Predictions of a model fitted to DFT for known or invented materials (not calculations).

crystal, symmetry, method, worst-axis ρ0λ [×10⁻¹⁶ Ω m²]
Mg₄Nb₇Bi, #12, ML-r2SCAN meta-GGA, 31
CaAuGa17, R3m, ML-r2SCAN meta-GGA, 19
La6GeAs2O3, C2/m, ML-r2SCAN+rVV10, 42
TiCrRu2, P4/mmm, ML-r2SCAN meta-GGA, 19
Y₁₈Al₄Ga₁₃Ir₁₅, #1, ML-r2SCAN meta-GGA, 51
MgFeGe, P-1, ML-r2SCAN meta-GGA, 41
TiNiS, #62, ML-r2SCAN meta-GGA, 88
FeScCo, P-62m, ML-r2SCAN meta-GGA, 21
Y₈ZnRuAu₂, #156, ML-r2SCAN meta-GGA, 49
Ba4VBiSe4, P4/nmm, ML-r2SCAN meta-GGA, 696
Sc₄AuBr₂ClF₂, #12, ML-r2SCAN meta-GGA, 274
CaGa₆GeAs₃, #187, ML-r2SCAN meta-GGA, 77